Estimated by a model fitted to DFT

* HfZrO4 (Pc), F in place of one O atom next to In in place of one Zr atom, an ordered alloy: ML-predicted HSE06 binding energy of the neutral pair 5.02 eV
* hexagonal La2O3 (P-3m1), nearest-neighbour pair of Nb occupying one La site and the Sb-on-La substitution: ML-predicted HSE06 binding energy (attraction positive) for Nb_La(-1) + Sb_La(-2) → Nb_La–Sb_La(-3) 0.45 eV
* diamond cubic Si (Fd-3m), Co_i-Co_i complex: ML-HSE06 binding energy (positive if they attract) (Co_i(0) + Co_i(+1) → Co_i–Co_i(+1)) 0.2 eV
* rock-salt MgO, Zr atom occupying a Mg site beside Zn substituting for Mg: ML-estimated HSE06 charge-conserving binding energy for Zn_Mg(-1) + Zr_Mg(0) → Zn_Mg–Zr_Mg(-1) 0.53 eV
* wurtzite GaN, W on Ga's site next to interstitial Be: surrogate HSE06 binding energy (positive if they attract) (between neutral defects) 1.16 eV
* crystalline InGaZnO4, with Ga and Zn ordered in rows, Y on Ga's site next to a vacancy of O: ML-estimated HSE06 binding energy (positive if they attract) (Fermi level at the valence band's top) 0.09 eV
* alpha-Al2O3 (R-3c), extra O atom between lattice sites and the Fe-on-Al substitution side by side: surrogate HSE06 energy released by the reaction Fe_Al(-2) + O_i(-2) → Fe_Al–O_i(-4) -0.55 eV
* monoclinic ZrO2 (P21/c), complex of substitutional B on the Zr site and an extra C atom between lattice sites at nearest-neighbour separation: ML-estimated HSE06 stabilization energy of the pair in B_Zr(-1) + C_i(0) → B_Zr–C_i(-1) 2.29 eV
* rhombohedral LaAlO3, S substituting for O adjacent to interstitial F: ML-estimated HSE06 binding energy (positive if they attract) (S_O(+2) + F_i(-1) → S_O–F_i(+1)) 1.46 eV
* wurtzite AlN, nearest-neighbour configuration of an interstitial Li atom and substitutional Ti on the Al site: ML-predicted HSE06 stabilization energy of the pair in Ti_Al(+1) + Li_i(+1) → Ti_Al–Li_i(+2) -0.47 eV
* hexagonal BN, first-neighbour pair formed by the Cu interstitial and one Hf atom in place of a host B atom: ML-predicted HSE06 binding energy (positive if they attract) (Hf_B(+1) + Cu_i(+2) → Hf_B–Cu_i(+3)) -0.9 eV
* hafnon, HfSiO4, nearest-neighbor pair of substitutional Sc on the Hf sublattice and F substituting for O: surrogate HSE06 neutral-state association energy 6.44 eV
* monoclinic HfO2 (P21/c), Na in place of one Hf atom paired with an extra, interstitial N atom: surrogate HSE06 energy released by the reaction Na_Hf(-2) + N_i(+2) → Na_Hf–N_i(0) 3.12 eV
* 3C-SiC (F-43m), scandium in place of one silicon atom next to zinc substituting for carbon: ML-HSE06 energy released by the reaction Sc_Si(0) + Zn_C(+2) → Sc_Si–Zn_C(+2) 1.66 eV
* bixbyite In2O3 (Ia-3), Si_In substitutional defect immediately neighbouring As occupying one In site: estimated HSE06 binding energy of the neutral pair 0.64 eV
* α-quartz SiO2, Be-on-Si substitution immediately neighbouring substitutional Zr on the Si site: ML-estimated HSE06 reaction energy gain for Be_Si(0) + Zr_Si(0) → Be_Si–Zr_Si(0) 1.2 eV
* fluorite CaF2, Hf at a site normally held by Ca immediately neighbouring the Mg-on-Ca substitution: ML-predicted HSE06 pair binding energy (Hf_Ca(-1) + Mg_Ca(-1) → Hf_Ca–Mg_Ca(-2)) 0.21 eV
* rutile SnO2 (P42/mnm), Ta_Sn-Sn_i complex: ML-estimated HSE06 neutral-state association energy 0.1 eV
* zinc-blende ZnSe, interstitial Na beside Nb on the Zn site: ML-predicted HSE06 charge-neutral pair binding energy 0.72 eV
* β-Si<sub>3</sub>N<sub>4</sub> (No. 176), substitutional sulfur impurity at the nitrogen site next to vanadium at an interstitial site: ML-DFT-HSE06 binding energy (positive if they attract) (between neutral defects) 1.53 eV
* β-Ga2O3, interstitial Co next to interstitial Fe: ML-HSE06 binding energy (positive if they attract) (Fermi level at mid-gap) -0.64 eV
* cubic BAs (F-43m), Ag at a B site paired with N substituting for As: ML-HSE06 association energy for Ag_B(-1) + N_As(0) → Ag_B–N_As(-1) 1.51 eV
* quartz-type GeO2, V_Ge-V_Ge complex: estimated HSE06 binding energy (positive if they attract) (v_Ge(-1) + v_Ge(0) → v_Ge–v_Ge(-1)) 2.45 eV
* tetragonal SrTiO3, La_Sr-Co_i pair: surrogate HSE06 charge-conserving binding energy for La_Sr(+1) + Co_i(+1) → La_Sr–Co_i(+2) -0.09 eV
* wurtzite ZnO, N_O substitution paired with interstitial Ni: ML-estimated HSE06 complex binding energy with E_F at the valence band's top -0.98 eV
* wurtzite BeO, F_O-Re_Be pair: ML-predicted HSE06 reaction energy gain for F_O(+1) + Re_Be(0) → F_O–Re_Be(+1) 0.73 eV
* zinc-blende InP, nearest-neighbour configuration of O occupying one P site and the Al_In substitutional defect: surrogate HSE06 binding energy (positive if they attract) (Fermi level at mid-gap) 0.28 eV
* cubic diamond (C), 1NN complex of the Ag-on-C substitution with one O atom in place of a host C atom: ML-predicted HSE06 energy lowering upon pairing, Ag_C(-1) + O_C(0) → Ag_C–O_C(-1) 5.82 eV
* zinc-blende SiGe, complex of Ga at a site normally held by Si and Ca on the Si sublattice at nearest-neighbour separation, an ordered alloy: ML-HSE06 binding energy (positive if they attract) (Fermi level at the conduction band's bottom) -0.62 eV